Properties predicted by machine learning for materials that may not exist (not first-principles results).

Formula  Symmetry  Method  Result
monoclinic Y₂SiO₅  C2/c, no. 15  ML-PBE0  magnetic moment 0.000 μ_B/atom
HfPdGd2  Fm-3m  ML-r2SCAN meta-GGA  imaginary part of the interband dielectric function at 5 eV 7.50
orthorhombic Sn₂ClF₃  C222₁, no. 20  ML-r2SCAN meta-GGA  highest piezoelectric d constant for shear deformation 18.6 pC/N
monoclinic Sc₃Al₂Mo₂W₃N₁₅  Cm, no. 8  ML-r2SCAN meta-GGA  Eb (hole polaron) 107 meV